* Rh(111) in contact with Zr-terminated orthorhombic perovskite-type CaZrO3(010): ML-r2SCAN+rVV10 (remark: this method failed a lab check) ideal work of separation 1.70 J m⁻²
* Re(0001) in contact with V-terminated cubic perovskite-type SrVO3(001): ML-r2SCAN+rVV10 (remark: this method failed a lab check) ideal work of separation 2.50 J m⁻²
* Al(111) in contact with ζ-Fe2N-type Mo2C(111): ML-r2SCAN+rVV10 (remark: this method failed a lab check) ideal work of separation 3.22 J m⁻²
* Ru(0001) in contact with Fe2P-type Pd2Si(11−21): ML-r2SCAN+rVV10 (remark: this method failed a lab check) ideal work of separation 4.03 J m⁻²
* Ru(0001) in contact with ZrO2-terminated cubic perovskite-type BaZrO3(001): ML-r2SCAN+rVV10 (remark: this method failed a lab check) ideal work of separation 1.43 J m⁻²
* In(101) in contact with lithium metasilicate-type Li2SiO3(100): ML-r2SCAN+rVV10 (remark: this method failed a lab check) ideal work of separation 0.35 J m⁻²
* Pt(001) in contact with rock salt-type TaC(110): ML-r2SCAN+rVV10 (remark: this method failed a lab check) ideal work of separation 4.96 J m⁻²
* RuAl(110) on RuO2(110) (rutile structure): ML-r2SCAN+rVV10 (remark: this method failed a lab check) ideal work of separation 2.76 J m⁻²
* Au(001) in contact with rhombohedral perovskite-type LaAlO3(10−14): ML-r2SCAN+rVV10 (remark: this method failed a lab check) ideal work of separation 0.93 J m⁻²
* Ta(110) on SrO(110) (rock salt structure): ML-r2SCAN+rVV10 (remark: this method failed a lab check) ideal work of separation 1.95 J m⁻²
* Pt(111) in contact with rutile-type SnO2(110): ML-r2SCAN+rVV10 (remark: this method failed a lab check) ideal work of separation 1.56 J m⁻²
* Tl(0001) in contact with rutile-type OsO2(101): ML-r2SCAN+rVV10 (remark: this method failed a lab check) ideal work of separation 1.21 J m⁻²
* Cd(0001) on NbSi2(0001) (C40 structure): ML-r2SCAN+rVV10 (remark: this method failed a lab check) ideal work of separation 1.71 J m⁻²
* Hf(0001) on SrF2(111) (fluorite structure): ML-r2SCAN+rVV10 (remark: this method failed a lab check) ideal work of separation 0.72 J m⁻²
* Pt3Sn(111) on NaTaO3(010) (orthorhombic perovskite structure): ML-r2SCAN+rVV10 (remark: this method failed a lab check) ideal work of separation 0.67 J m⁻²
* Ba(110) in contact with rock salt-type HfN(001): ML-r2SCAN+rVV10 (remark: this method failed a lab check) ideal work of separation 1.13 J m⁻²
* Cu3Au(111) in contact with rock salt-type KBr(110): ML-r2SCAN+rVV10 (remark: this method failed a lab check) ideal work of separation 0.47 J m⁻²
* CuZn(110) in contact with C-terminated tungsten carbide-type MoC(0001): ML-r2SCAN+rVV10 (remark: this method failed a lab check) ideal work of separation 4.30 J m⁻²
* Be(0001) in contact with Sr-terminated cubic perovskite-type SrMoO3(001): ML-r2SCAN+rVV10 (remark: this method failed a lab check) ideal work of separation 1.38 J m⁻²
* W(110) in contact with B-terminated aluminium diboride-type MgB2(10−14): ML-r2SCAN+rVV10 (remark: this method failed a lab check) ideal work of separation 3.80 J m⁻²
* CuZn(110) in contact with matlockite-type LaOBr(001): ML-r2SCAN+rVV10 (remark: this method failed a lab check) ideal work of separation 0.27 J m⁻²
* Cu(111) in contact with rock salt-type CaO(001): ML-r2SCAN+rVV10 (remark: this method failed a lab check) ideal work of separation 0.86 J m⁻²
* Ag(001) in contact with rock salt-type TiN(001): ML-r2SCAN+rVV10 (remark: this method failed a lab check) ideal work of separation 1.36 J m⁻²
* CuAu(101) on Y-ended YB2(11−21) (aluminium diboride structure): ML-r2SCAN+rVV10 (remark: this method failed a lab check) ideal work of separation 2.51 J m⁻²
* Cr(110) in contact with FeB-type TiSi(110): ML-r2SCAN+rVV10 (remark: this method failed a lab check) ideal work of separation 3.51 J m⁻²
* Os(0001) in contact with FeB-type TiB(210): ML-r2SCAN+rVV10 (remark: this method failed a lab check) ideal work of separation 5.15 J m⁻²
* Ag(001) on KMgF3(110) (cubic perovskite structure): ML-r2SCAN+rVV10 (remark: this method failed a lab check) ideal work of separation 0.46 J m⁻²
* Au(111) on Ti-ended Ti2AlC(0001) (211 MAX structure): ML-r2SCAN+rVV10 (remark: this method failed a lab check) ideal work of separation 4.42 J m⁻²
* Au(111) in contact with MnP-type NiGe(011): ML-r2SCAN+rVV10 (remark: this method failed a lab check) ideal work of separation 2.03 J m⁻²
* Ga(010) in contact with ζ-Fe2N-type W2C(101): ML-r2SCAN+rVV10 (remark: this method failed a lab check) ideal work of separation 3.00 J m⁻²
* Y(0001) in contact with delafossite-type PtCoO2(01−12): ML-r2SCAN+rVV10 (remark: this method failed a lab check) ideal work of separation 4.54 J m⁻²
* Fe(110) in contact with Sr-terminated orthorhombic perovskite-type SrZrO3(101): ML-r2SCAN+rVV10 (remark: this method failed a lab check) ideal work of separation 1.33 J m⁻²